* CuInHfSe3 [Cmcm]: ML-r2SCAN+rVV10 shifted to the HSE06 gap direct-transition absorption onset at α = 10 × 10⁴ cm⁻¹ 2.07 eV
* Ca2Rh3B5 [Aea2]: ML-DFT (r2SCAN) C66 72.7 GPa
* Co7Ge [Fm-3m]: ML-DFT (r2SCAN) absolute spin polarisation at the Fermi level 58.1 %
* Al4Pt2Ga [P1]: ML-DFT (r2SCAN) lowest plasma frequency ωp 3.40 eV
* Y4Al11Si [Pmmm]: ML-DFT (r2SCAN) cohesion energy 4.22 eV/atom
* BaSr2HfAl9Pt3 [I4mm]: ML-DFT (r2SCAN) R at λ = 650 nm 56.4 %
* Y4Al4InAg3Au3 [Cc]: ML-DFT (r2SCAN) Im ε_inter at ħω = 1.25 eV 30.6
* EuGdO3 [P-1]: ML-hybrid DFT (HSE06) below-gap reflectance 0.113
* FeBr2Cl [I-42m]: ML-r2SCAN+U+rVV10 shifted to the HSE06 gap direct-transition absorption onset at α = 10 × 10⁴ cm⁻¹ 2.75 eV
* Ti3H9C3SNO5 [P1]: ML-r2SCAN+rVV10 B 22 GPa
* Hf5O9S [P21/c]: ML-DFT (r2SCAN) magnetic moment 0.000 μ_B/atom
* CaTi4(PO4)6 [R-3], 300 K: ML-DFT (r2SCAN) c-axis lattice thermal conductivity 1.55 W/(m K)
* CsNaPrIn2H11 [C2]: ML-DFT (r2SCAN) (remark: 4f levels left out) r²SCAN bandgap excluding SOC 3.52 eV
* Al2Co3 [Cmce]: ML-DFT (r2SCAN) lowest plasma frequency ωp 3.24 eV
* YIrAl2 [Cmcm]: ML-DFT (r2SCAN) ρλ along the worst axis 17.7 ×10⁻¹⁶ Ω m²
* CaPd [R-3m]: ML-r2SCAN+rVV10 minimum reflectance of the dip 37.3 %
* Y3PdMo2 [Cmmm]: ML-r2SCAN+rVV10 cohesion energy 4.98 eV/atom
* W3Ge2 [C2/m]: ML-DFT (r2SCAN) Im ε_inter at ħω = 0.5 eV 57
* Na2Sn2S5 [C2/c]: ML-r2SCAN+rVV10 and r2SCAN Fröhlich polaron coupling constant for holes 2.52
* CuPdTe2 [C2/m]: ML-DFT (r2SCAN) localised surface plasmon Q factor (−ε1/ε2) for 633 nm light 0.75
* AlSr2CaCu [P4/mmm]: ML-DFT (r2SCAN) rms band velocity at the Fermi level 3.98 ×10⁵ m/s
* ScAlN2 [Pmc21], Si on Al's site, in the growth that favours it most: ML-r2SCAN with HSE06 band edges (remark: further charges may be stable) defect formation energy at the valence band maximum (q = +1) -2.80 eV
* Y2CoMnO6 [C2/m]: ML-r2SCAN+U shifted to the HSE06 gap n(589 nm) 2.49
* InTaS4 [P4/mmm]: ML-r2SCAN+rVV10 elastic anisotropy index Aᵁ 4.1
* PaSbTeO3 [Cmce]: ML-DFT (r2SCAN) volume 19.3 Å³/atom
* SrCu6Ba6 [Immm]: ML-DFT (r2SCAN) lowest plasmon energy 6.9 eV
* BaCuGe4O10 [P4/ncc]: ML-r2SCAN shifted to the HSE06 gap long-wavelength limit of the optical refractive index n∞ 1.68
* Mg6ZrZn2Ga3Sb4 [P21/m]: ML-DFT (r2SCAN) Im ε_inter at ħω = 1.5 eV 23.0
* PdBr2 [P42/mnm], at 300 K: ML-DFT (r2SCAN) lattice thermal diffusivity 1.43 mm²/s
* Zr9Ga2B2N3(1 1 0) [P2/m]: ML-DFT (r2SCAN) isotropic surface stress f (tensile positive) 1.35 N/m
* CuPdTe [Pnma]: ML-DFT (r2SCAN) figure of merit ρλ along the optimal transport axis 11.9 ×10⁻¹⁶ Ω m²
* Fe2Bi8S3Cl20 [Pcca]: ML-r2SCAN+rVV10 conduction-band density-of-states effective mass 1.68 m_0